Predictions of a model fitted to DFT for real and hypothetical materials (not first-principles results):

[ML-r2SCAN] crystalline Hf₃TaN₄/ZrO₂ stack, with 4.5 O/nm² at the interface (remark: a learned potential made the glass): unrelaxed work of separation = 5.5 J/m²
[ML-r2SCAN] crystalline Sb3MoC4 on amorphous Al2O3 (remark: a learned potential made the glass): unrelaxed work of separation = 0.6 J/m²
[ML-r2SCAN] crystalline TaWN₂/ZrO₂ stack (remark: a learned potential made the glass): unrelaxed work of separation = 1.4 J/m²
[ML-r2SCAN] crystalline NbTiN₂/ZrO₂ stack (remark: a learned potential made the glass): unrelaxed work of separation = 2.0 J/m²
[ML-r2SCAN] crystalline Zr₃WN₄/ZrO₂ stack, with 7 O/nm² at the interface (remark: a learned potential made the glass): unrelaxed work of separation = 4.9 J/m²
[ML-r2SCAN] crystalline Ti₃Sc/HfO₂ stack, with 7 O/nm² at the interface (remark: a learned potential made the glass): unrelaxed work of separation = 3.5 J/m²
[ML-r2SCAN] crystalline VW/ZrO₂ stack, with 2 O/nm² at the interface (remark: a learned potential made the glass): unrelaxed work of separation = 3.6 J/m²
[ML-r2SCAN] Zr₃Au/HfO₂ stack (remark: a learned potential made the glass): unrelaxed work of separation = 3.3 J/m²
[ML-r2SCAN] Ba₃Ir/ZrO₂ stack (remark: a learned potential made the glass): unrelaxed work of separation = 2.6 J/m²
[ML-r2SCAN] AuTc/Al₂O₃ stack (remark: a learned potential made the glass): unrelaxed work of separation = 0.6 J/m²
[ML-r2SCAN] Sb₃Y/HfSiO₄ stack (remark: a learned potential made the glass): unrelaxed work of separation = 0.9 J/m²
[ML-r2SCAN] crystalline Ti₃AlN₄/HfO₂ stack, with 4.5 O/nm² at the interface (remark: a learned potential made the glass): unrelaxed work of separation = 5.2 J/m²
[ML-r2SCAN] BePt/SiO₂ stack (remark: a learned potential made the glass): unrelaxed work of separation = 1.2 J/m²
[ML-r2SCAN] Ti₃Ga/HfO₂ stack (remark: a learned potential made the glass): unrelaxed work of separation = 3.4 J/m²
[ML-r2SCAN] crystalline Au₃W/HfSiO₄ stack (remark: a learned potential made the glass): unrelaxed work of separation = 0.7 J/m²
[ML-r2SCAN] CrY/ZrO₂ stack (remark: a learned potential made the glass): unrelaxed work of separation = 4.2 J/m²